A fitted model's guesses for possibly hypothetical materials (not first-principles results)

With ML-r2SCAN with HSE06 band edges, we obtain for VPt2 on InGaP2(001) (remark: this method failed a lab check) a barrier height Φ$_{Bn}$ of 0.85 eV.

With ML-r2SCAN+rVV10, we obtain for TlCsSnBr4 [Imma] a predicted energy band gap of 2.19 eV.

Calculations on a-S$_{0.35}$In$_{0.3}$Ge$_{0.27}$As$_{0.08}$ with ML-HSE06 (remark: a learned potential made the glass) yield a predicted electronic band gap ignoring tail states of 1.79 eV.

With ML-r2SCAN, we obtain for tetragonal Pd$_{12}$Mn$_{3}$Y [P4/mmm] a predicted energy band gap of 0.00 eV.

With ML-r2SCAN, we obtain for Zr3Ti9GaBi3 [P-3m1] a heat of formation of -0.26 eV atom⁻¹.

Calculations on BaTiO$_{3}$/NaSbO$_{3}$ (substrate: SrZrO$_{3}$(001)) with an ML model of a dielectric-dependent hybrid with spin–orbit coupling (remark: this method failed a lab check) yield a CBO (NaSbO$_{3}$ − BaTiO$_{3}$) of -1.24 eV.

With ML-r2SCAN+rVV10, we obtain for orthorhombic HgSr$_{2}$Sb$_{2}$ [Cmc2$_{1}$] a m$_{e}$* of 0.125 m₀.

Calculations on TmScMo3C4 [R-3m] with ML-PBEsol yield a rigidity modulus of 133 GPa.